Surrogate-model predictions for materials that may not exist (not calculations)

ML-r2SCAN with HSE06's shift gives a-Hf₀.₅₅Zr₀.₃₂La₀.₁₃O₁.₀₇N₀.₅₇₆ (remark: a learned potential made the glass; this method failed a lab check) a predicted Tauc gap of 3.40 eV.
ML-DFT-r2SCAN gives the (111) surface plane of TiZn₇ (space group Fm3̄m) a WF of 4.25 eV.
ML-DFT-HSE06 gives TlAgCd₂Te₄ (space group I4̄2m) a predicted band gap of 0.72 eV.
ML-DFT-r2SCAN predicts that La₁₀H₂CN₇ (space group P4₂/mcm) has a resistivity ρ at 300 K of 62 micro-ohm cm.
ML-r2SCAN+U and HSE06 gives CsBa₂AlO₄ (space group P2₁3) an electronic part of the relative permittivity (εel) of 3.24.
ML-DFT-HSE06 gives the neutral O vacancy in ZnSnSiO₅ (space group P1̄) (O-rich) a defect formation enthalpy ΔHf of 4.24 eV.
ML-r2SCAN+rVV10 on a learned potential's paths gives S migration by the vacancy mechanism in Tl2CaS2 (space group R-3m) (charge: 2, path: the easiest) a migration energy barrier of 1.11 eV.
ML-DFT-r2SCAN predicts that a neutral In vacancy in AgMg2InS4 (space group I-42m) (In-rich) has a defect formation enthalpy ΔHf of 5.32 eV.
ML-r2SCAN+rVV10 with HSE06 band edges predicts that Br on the Se site in sodium selenide (space group Fm3̄m) (remark: further charges may be stable) has an E(+/0) - E_VBM of 2.96 eV.
ML-DFT-HSE06 predicts that Fr6Ca3Bi6Sb2Pd4 (space group C2/c) has a predicted band gap of 0.74 eV.
ML-r2SCAN+rVV10 gives hexagonal CdSe(101̄0) covered by PbTe(100) (remark: this method failed a lab check) a work of separation of 0.43 J/m².
ML-DFT-r2SCAN gives the (210) surface of YF3 (space group Pm-3m) (from the bulk band edges) an ionization energy of 9.89 eV.
ML-r2SCAN and HSE06 gives BaPbAl₄B₄O₁₄ (space group Amm2) an electronic part of the relative permittivity (εel) of 2.68.
ML-DFT-r2SCAN gives Ba₂ZnIn₃Al₄ (space group P4̄m2) a bulk elastic modulus of 48.9 GPa.
ML-DFT-HSE06 gives SiNi₇WO₁₅ (space group P1) an electronic part of the relative permittivity (εel) of 5.61.
ML-r2SCAN+rVV10 predicts that Pnma ThSe2(100) on C2/m Ga2O3(100) (remark: this method failed a lab check) has a work of separation of 0.26 J/m².